Estimated by a model fitted to DFT

[ML-predicted HSE06] monoclinic ZrO2 (space group P21/c), interstitial H next to interstitial Na (remark: shallow levels aren't counted): (+2/0) CTL above the VBM = 3.73 eV
[surrogate HSE06] β-Si3N4, Al-Y pair (Al_Si–Y_Si) (remark: shallow levels aren't counted): (-1/-2) CTL above the VBM = 1.78 eV
[surrogate HSE06] low quartz (SiO2), Nb-vacancy pair (Nb_Si–v_Si) (remark: shallow levels aren't counted): (-2/-3) CTL above the VBM = 5.41 eV
[ML-estimated HSE06] 4H-SiC, Ru-Cu pair (Ru_C–Cu_i) (remark: shallow levels aren't counted): (+1/0) CTL above the VBM = 2.18 eV